Machine-learning estimates, not calculations

| compound | system | functional | binding energy, neutral complex from neutral partners [eV] |
|---|---|---|---|
| wurtzite ZnO | one Be atom in place of a host Zn atom as a nearest neighbour of one Si atom in place of a host Zn atom | ML-predicted HSE06 | 0.03 |